Machine-learning estimates, not calculations

ML-estimated HSE06 run on rutile SnO2 [P42/mnm], substitutional Mo on the Sn site next to Si substituting for O (remark: shallow levels aren't counted) finished: transition level above valence band (+6/+4) = 0.89 eV